Task: estimate the ML-HSE06 hybrid DFT result for the point defect Gd(Hg) in ordered Mg0.5Hg0.5Se (P-4m2) (remark: further charges may be stable; 4f levels left out).
Answer: charge-state transition level (+/0) referenced to the VBM 1.5 eV